Estimated by a model fitted to DFT

When a film of PtSe2(0001) on V3Si(111) is calculated with ML-r2SCAN+rVV10, the separation work is 2.77 J/m2.

We ran ML-r2SCAN+rVV10 on WB(110) covered by Cr(110) (remark: this method has passed no lab check, and failed one on pairs that react) and found that its ideal work of separation (W_sep) is 3.92 J/m2.

We ran ML-r2SCAN+rVV10 on a film of CoGa(110) on CaMg2N2(10-11) (remark: this method failed a lab check: work of separation) and found that its separation work is 1.02 J/m2.

We ran ML-r2SCAN+rVV10 on a film of HfTe2(0001) on TiAl(110) and found that its separation work is 0.92 J/m2.

When a film of TaGe2(0001) on LaCu2(0001) is calculated with ML-r2SCAN+rVV10, the separation work is 3 J/m2.

We ran ML-r2SCAN+rVV10 on a film of Pd(100) on W2B(101) and found that its separation work is 5.15 J/m2.

When a film of Mn2Au(110) on TeO3(0001) is calculated with ML-r2SCAN+rVV10 (remark: this method failed a lab check: work of separation), the separation work is 4.68 J/m2.

We ran ML-r2SCAN+rVV10 on a film of Nb5Te4(100) on Ni2Si(001) and found that its separation work is 1.34 J/m2.

When a film of GeS(001) on tetragonal GeO2(100) is calculated with ML-r2SCAN+rVV10, the separation work is 0.42 J/m2.

We ran ML-r2SCAN+rVV10 on a film of Pd(110) on Ga2Se3(010) (remark: this method failed a lab check: work of separation) and found that its separation work is 2.13 J/m2.

We ran ML-r2SCAN+rVV10 on a film of Ni3C(01-12) on TbZn(110) and found that its separation work is 3.67 J/m2.

We ran ML-r2SCAN+rVV10 on a film of HfRu(110) on Cu2SnS3(010) (remark: this method failed a lab check: work of separation) and found that its separation work is 2.74 J/m2.